* MnMg2PtGa (space group I4mm, no. 107): ML-DFT (r2SCAN) 66 component of the elastic stiffness tensor in Voigt notation 53.8 GPa
* MnPt5 (space group Amm2, no. 38): ML-DFT (r2SCAN) 66 component of the elastic stiffness tensor in Voigt notation 64.4 GPa
* Mo5HfIr4 (space group P4/mmm, no. 123): ML-DFT (r2SCAN) 66 component of the elastic stiffness tensor in Voigt notation 99.2 GPa
* LaMgIrPd2 (space group I-4m2, no. 119): ML-DFT (r2SCAN) 66 component of the elastic stiffness tensor in Voigt notation 41.2 GPa
* Y4V4Mo2PdW2N (space group Cm, no. 8): ML-DFT (r2SCAN) 66 component of the elastic stiffness tensor in Voigt notation 51.9 GPa
* Lu2Mg8Ga3Co2Pt10 (space group P4/mmm, no. 123): ML-DFT (r2SCAN) 66 component of the elastic stiffness tensor in Voigt notation 65.7 GPa
* TiTaIr4Zn2 (space group P4/mmm, no. 123): ML-DFT (r2SCAN) 66 component of the elastic stiffness tensor in Voigt notation 67.9 GPa
* Sc2MgZn8 (space group Immm, no. 71): ML-DFT (r2SCAN) 66 component of the elastic stiffness tensor in Voigt notation 52.5 GPa
* Sr5Ho8Fe4O21 (space group I4/m): ML-r²SCAN+U 66 component of the elastic stiffness tensor in Voigt notation 58.1 GPa
* GdCr2Ge2C (space group P4/mmm): ML-DFT (r2SCAN) 66 component of the elastic stiffness tensor in Voigt notation 90.5 GPa
* TaFe2Cu3 (space group Pnma, no. 62): ML-DFT (r2SCAN) 66 component of the elastic stiffness tensor in Voigt notation 83.5 GPa
* Pd2Au2Pt3 (space group C2/m): ML-DFT (r2SCAN) 66 component of the elastic stiffness tensor in Voigt notation 62.3 GPa